Machine-learning estimates, not calculations

At the ML-r2SCAN+rVV10 level, Fm-3m Co2MnSi(110) on Fd-3m Si(100) (remark: this method failed a lab check: work of separation) shows a work of separation (WoS) of 3.29 J m⁻².